| Compound | Space group | Case | Method | Remark | Result |
|---|---|---|---|---|---|
| ZnCdS (Zn fraction 0.5625)/MgS heterojunction on a (001) MgS₀.₆₈₇₅Se₀.₃₁₂₅ substrate | - | - | ML-HSE06 with spin–orbit coupling | this method failed a lab check | conduction band offset of MgS with respect to Zn₀.₅₆₂₅Cd₀.₄₃₇₅S 1.00 eV |
| InGaP (In fraction 0.6875)/AlAs heterojunction on a (110) GaAs substrate | - | - | ML-HSE06 with spin–orbit coupling | this method failed a lab check | conduction band offset of AlAs with respect to In₀.₆₈₇₅Ga₀.₃₁₂₅P 0.09 eV |
| lithium aluminum selenide | I4̄2d | selenium on the aluminum site | ML-DD-RSH-CAM | further charges may be stable | (0/−1) acceptor level above the valence band 2.20 eV |
| Zn₂SrO₃ | Immm | - | ML-r2SCAN meta-GGA | - | effective mass (holes) 1.08 mₑ |
| Ge₃Se | Pmm2 | (111) surface plane | ML-RPBE | - | surface formation energy 0.33 J/m^2 |
| AgSi₂Se₃ | P3̄m1 | (011̄2) surface plane | ML-r2SCAN+rVV10 | - | WF 4.94 eV |
| MoHg₃Zn₃O₈ | P2₁/c | - | ML-r2SCAN and r2SCAN+rVV10 | - | static dielectric constant 13.2 |
| BaLaZnRuO6 | P1 | (001) surface | an ML model of the study of adsorption in HSE06+D4 (starting from r2SCAN's structures) | - | H adsorption energy (HSE06+D4) -1.19 eV |
| amorphous As31Sb4Ga46Se19 | - | - | ML-r2SCAN meta-GGA | a learned potential made the glass | static dielectric constant 17.4 |
| Hf–Ta–O–N glass (29 at.% Hf, 8.2 at.% Ta, 31.4 at.% O and 31.4 at.% N) | - | - | ML-r2SCAN+rVV10 | a learned potential made the glass | density (d) 9.99 g/cc |
| ZnRhBa₂N | P4/mmm | (100) surface plane | ML-r2SCAN+rVV10 | - | WF 2.36 eV |
| Hf₁₈.₃Si₁₅O₆₆.₇ glass | - | - | ML-r2SCAN with HSE06's shift | a learned potential made the glass; this method failed a lab check | predicted optical band gap Eg from the Tauc plot 5.90 eV |
| amorphous Al70As24Y6 oxide | - | - | ML-r2SCAN meta-GGA | a learned potential made the glass | predicted energy gap including band tails 3.83 eV |
| Al₄CoY | Pmma | - | ML-DFT (PBEsol) | - | room-temperature resistivity 39.8 μΩ-cm |
| Ga₃CaNaP₄ | P222₁ | - | ML-r2SCAN+rVV10 | - | static dielectric constant 15.1 |
| TiSr₃O₅ | P2₁ | interstitial sodium | an ML model of the study of a defect (r2SCAN, against HSE06's band edges, with one trapped carrier's self-interaction removed) | further charges may be stable | E_form (mid-gap Fermi level, growth conditions favoring the defect) 0.24 eV |